Crystal  Symmetry  Method  Infrared intensity I$_{IR}$ of the strongest IR-active phonon [km/mol]
Dy$_6$SeS$_2$O$_{18}$  P1, No. 1  ML-r²SCAN and HSE06  2366
K3Y2PuS6  C2/m  ML-r²SCAN+rVV10 and r²SCAN  1374
C$_{13}$H$_{10}$N$_2$O$_2$  P$\bar{1}$, No. 2  ML-r²SCAN+rVV10 and HSE06  1780
BaBAsO5  P3121  ML-r2SCAN  1266
Ga$_7$InSb$_8$ (gallium indium antimonide)  F$\bar{4}$3m, No. 216  ML-r²SCAN+rVV10 and r²SCAN  1116
Eu$_2$H$_3$I  Cmmm, No. 65  ML-r²SCAN and HSE06  3912
K$_{24}$Mo$_{11}$O$_{45}$ (potassium molybdenum oxide)  Pm, No. 6  ML-r²SCAN and PBEsol+U  3317
Cu$_4$SnP$_{10}$ (copper tin phosphide)  R3m, No. 160  ML-r2SCAN  162